According to ML-r²SCAN+rVV10, amorphous Ge55Hf45 oxide (remark: a learned potential made the glass) has a modulus of elasticity of 90 GPa. At the ML-r²SCAN+rVV10 level, amorphous Ta50Ca31Hf13Si6 oxynitride with 40% N (remark: a learned potential made the glass) shows a modulus of elasticity of 110 GPa. At the ML-r²SCAN+rVV10 level, amorphous zinc-nitrogen (70 at.% Zn and 30 at.% N, density 3.061 g/cm³) (remark: a learned potential made the glass) shows a modulus of elasticity of 188 GPa. At the ML-r²SCAN+rVV10 level, a-Si-Zr-O-N (cation ratio Si:Zr = 60:40, N/(N+O) = 0.46) (remark: a learned potential made the glass) shows a modulus of elasticity of 139 GPa. According to ML-r²SCAN+rVV10, a-Si0.48Ta0.33Al0.19Ox (remark: a learned potential made the glass) has a modulus of elasticity of 72 GPa. According to ML-r²SCAN+rVV10, a-Ge–As–P–Se (26 at.% Ge, 10 at.% As, 20 at.% P and 44 at.% Se) (remark: a learned potential made the glass) has a modulus of elasticity of 24 GPa. At the ML-r²SCAN+rVV10 level, a-Al-Ca-O-N (cation ratio Al:Ca = 71:29, N/(N+O) = 0.5) (remark: a learned potential made the glass) shows a modulus of elasticity of 144 GPa. According to ML-r2SCAN, amorphous Ca–Ge alloy (61 at.% Ca and 39 at.% Ge) (remark: a learned potential made the glass; the modulus is about 15% above a fully relaxed glass's) has a modulus of elasticity of 37 GPa. At the ML-r2SCAN level, amorphous Fe–Cr–Si–B alloy (63 at.% Fe, 21 at.% Cr, 4 at.% Si and 12 at.% B) (remark: a learned potential made the glass; the modulus is about 15% above a fully relaxed glass's) shows a modulus of elasticity of 150 GPa. At the ML-r2SCAN level, amorphous Fe–Ta–Y alloy (75 at.% Fe, 17 at.% Ta and 8 at.% Y) (remark: a learned potential made the glass; the modulus is about 15% above a fully relaxed glass's) shows a modulus of elasticity of 121 GPa. According to ML-r²SCAN+rVV10, a-La–Si–As–Sb (20 at.% La, 33 at.% Si, 39 at.% As and 8 at.% Sb) (remark: a learned potential made the glass) has a modulus of elasticity of 53 GPa. At the ML-r²SCAN+rVV10 level, a-Nb–Sb (42 at.% Nb and 58 at.% Sb) (remark: a learned potential made the glass) shows a modulus of elasticity of 67 GPa. According to ML-r²SCAN+rVV10, a-Ge–Te–S (35 at.% Ge, 38 at.% Te and 27 at.% S) (remark: a learned potential made the glass) has a modulus of elasticity of 22 GPa. At the ML-r²SCAN+rVV10 level, a-Nb–H (86 at.% Nb and 14 at.% H, density 2.364 g/cm³) (remark: a learned potential made the glass) shows a modulus of elasticity of 129 GPa. At the ML-r²SCAN+rVV10 level, a-TiZrOx (Ti:Zr = 73:27) (remark: a learned potential made the glass) shows a modulus of elasticity of 129 GPa. According to ML-r2SCAN, amorphous Fe–Hf–P alloy (53 at.% Fe, 14 at.% Hf and 33 at.% P) (remark: a learned potential made the glass; the modulus is about 15% above a fully relaxed glass's) has a modulus of elasticity of 149 GPa.